Formula & Symmetry & System & Theory & Result \\
\hline
Th31Zr & Pm-3m & (110) surface & ML-r²SCAN & surface energy 1.25 J/m² \\
orthorhombic BaNb$_{2}$O$_{6}$ (010) deposited on cubic BaSnO$_{3}$ (110) & - & - & ML-r²SCAN+rVV10 with HSE06 band edges & valence offset (film less substrate) -0.21 eV \\